Surrogate-model predictions

We ran surrogate r2SCAN+rVV10 on an In(001)/HfGe₂(001) stack and found that its work of separation is 1.39 J m-2.

When a ZrRu(100)/BaSiF₆(101̄0) stack is calculated with surrogate r2SCAN+rVV10 (remark: this method failed a lab check: work of separation), the work of separation is 0.71 J m-2.